Estimates, from a fitted model

ML-estimated elastic constant C11 [GPa]:
N0.9Fe0.1 33.6
Ca0.95Er0.05F2.055 160
YbNaBrCl3 43.6
Ru2Ir6Sm6O25 309
La0.3Ce0.7 28.8
O25Ta9V 283
TaCoBi (F-43m) 234
Fe2.98Sn0.8Si0.2 181
Al3Sr 86
Cu2AlFe 152
NbGaV 264
Mo0.9Br0.1 360
Mo3P7 326
aluminium(II) oxide 210
Ag0.99Au0.01 126
NaH0.75F0.25 49.5
ZnZr2Hf2Sb2O14 315
La1.96Fe0.04O3 184
Ti0.83V0.17 151
TiO0.0246C0.7954 445
Nd0.8Sm0.2 56
ZnTlF3 127
ZrAl0.1B1.9 537
Cr0.3W0.7 495